A fitted model's guesses for known or invented materials (not first-principles results).

With ML-r²SCAN, we obtain for Ba₂ZnPd₃Sn₄ (P-4m2) a quasi-static Q_LSPR (−ε1/ε2) at 633 nm of 0.6.

Calculations on Y₂LaRh₆ (C2/m) with ML-r²SCAN yield a quasi-static Q_LSPR (−ε1/ε2) at 633 nm of 0.3.

Calculations on Y₁₀AuZn₅S₄ (P4/mmm) with ML-r²SCAN yield a quasi-static Q_LSPR (−ε1/ε2) at 633 nm of 0.1.

Calculations on Au₃GaAl (Pmmn) with ML-r²SCAN yield a quasi-static Q_LSPR (−ε1/ε2) at 633 nm of 0.7.

With ML-r²SCAN, we obtain for La₂Nd₃MgAl₃Pt₆ (P-4m2) a quasi-static Q_LSPR (−ε1/ε2) at 633 nm of 0.3.

With ML-r²SCAN, we obtain for AuGaFe (P63/mmc) a quasi-static Q_LSPR (−ε1/ε2) at 633 nm of 0.2.

With ML-r²SCAN, we obtain for Pd2HfSn (Fm-3m) a quasi-static Q_LSPR (−ε1/ε2) at 633 nm of 0.1.

With ML-r²SCAN, we obtain for La₂Pd₃Sn (R-3m) a quasi-static Q_LSPR (−ε1/ε2) at 633 nm of 0.1.

With ML-r²SCAN, we obtain for Sc₃AgAl₂ (Cc) a quasi-static Q_LSPR (−ε1/ε2) at 633 nm of 0.1.

With ML-r²SCAN, we obtain for Ca2ZrAlPd3Pt3 (P-421m) a quasi-static Q_LSPR (−ε1/ε2) at 633 nm of 0.1.

With ML-r²SCAN, we obtain for MgInGa₆ (Pmm2) a quasi-static Q_LSPR (−ε1/ε2) at 633 nm of 1.1.

Calculations on Dy5Ru2Te2 (P42/mbc) with ML-r²SCAN yield a quasi-static Q_LSPR (−ε1/ε2) at 633 nm of 0.0.